Surrogate-model predictions

{"compound": "α-quartz silicon dioxide", "space_group": "P3221, trigonal", "system": "(Te_O–P_O) defect complex", "method": "surrogate hybrid DFT (HSE06)", "remark": "shallow levels aren't counted", "transition level below conduction band (0/-1) [eV]": 3.43}
{"compound": "monoclinic hafnium dioxide", "system": "(Lu_Hf–C_Hf) defect complex", "method": "ML-hybrid DFT (HSE06)", "remark": "shallow levels aren't counted", "transition level below conduction band (-1/-3) [eV]": 1.26}
{"compound": "monoclinic hafnium zirconate (HfZrO4)", "space_group": "Pc, monoclinic", "system": "(Na_i–Te_O) defect complex, an ordered alloy", "method": "estimated hybrid DFT (HSE06)", "remark": "shallow levels aren't counted", "transition level below conduction band (+7/+5) [eV]": 4.83}
{"compound": "beta-gallia", "space_group": "C2/m, monoclinic", "system": "(Fe_i–Ca_Ga) defect complex", "method": "ML-predicted hybrid DFT (HSE06)", "remark": "shallow levels aren't counted", "transition level below conduction band (0/-1) [eV]": 0.13}
{"compound": "hexagonal lanthanum(III) oxide", "space_group": "P-3m1, trigonal", "system": "(Cl_i–Zr_La) defect complex", "method": "ML-estimated hybrid DFT (HSE06)", "remark": "shallow levels aren't counted", "transition level below conduction band (0/-2) [eV]": 0.42}